Machine-learning estimates, not calculations

P-62m Pt2Ge(10-11) on Fm-3m Rh(110); ML-predicted r²SCAN+rVV10; work of separation: 3.81 J m-2